Machine-learning estimates, not calculations

ML-predicted HSE06 gives a Ni atom occupying a Si site next to Se substituting for Si in 3C-SiC a binding energy for Ni_Si(0) + Se_Si(+2) → Ni_Si–Se_Si(+2) of 0.16 eV.
surrogate HSE06 gives interstitial Fe next to interstitial Ni in monoclinic HfO2 (P21/c) a binding energy for Fe_i(+2) + Ni_i(+2) → Fe_i–Ni_i(+4) of -0.62 eV.